O$_{8}$Ra$_{3}$Sr$_{3}$Zr (P$\bar{1}$) by ML-DFT (r2SCAN) -> α$_{V}$/3 at 300 K 11.8 ×10⁻⁶ K⁻¹
B$_{2}$BaO$_{6}$Ti (R$\bar{3}$m) by ML-DFT (r2SCAN) -> α$_{V}$/3 at 300 K 7.4 ×10⁻⁶ K⁻¹
B$_{3}$Se$_{6}$Tb (C2/c) by ML-r²SCAN, quasi-harmonic to first order -> mean linear thermal expansion coefficient at 300 K from r2SCAN 12.0 ×10⁻⁶ K⁻¹
C$_{2}$CoY$_{2}$ (Pnma) by ML-r²SCAN, quasi-harmonic to first order -> mean linear thermal expansion coefficient at 300 K from r2SCAN 7.5 ×10⁻⁶ K⁻¹
Ba$_{3}$HfO$_{11}$Sr$_{6}$ (P2$_{1}$/c) by ML-DFT (r2SCAN) -> α$_{V}$/3 at 300 K 12.0 ×10⁻⁶ K⁻¹
TiGe (I213) by ML-r²SCAN, quasi-harmonic to first order -> mean linear thermal expansion coefficient at 300 K from r2SCAN 11.8 ×10⁻⁶ K⁻¹
Mg2TiO4 (P4122) by ML-DFT (r2SCAN) -> α$_{V}$/3 at 300 K 7.7 ×10⁻⁶ K⁻¹
K$_{3}$Li$_{21}$O$_{16}$Sr$_{4}$ (Fmmm) by ML-r²SCAN, quasi-harmonic to first order -> mean linear thermal expansion coefficient at 300 K from r2SCAN 19.1 ×10⁻⁶ K⁻¹